Machine-learning estimates, not calculations

We ran ML-predicted HSE on the C–Na complex (C_Hf–Na_i) in polar orthorhombic hafnium dioxide [Pca21] (remark: shallow levels aren't counted) and found that its transition level below conduction band (+2/+1) is 5.25 eV. When the In–Mg complex (In_Ge–Mg_Ge) in germanium-I is calculated with ML-estimated HSE, the binding energy (positive if they attract) (Fermi level at mid-gap) is -0.62 eV.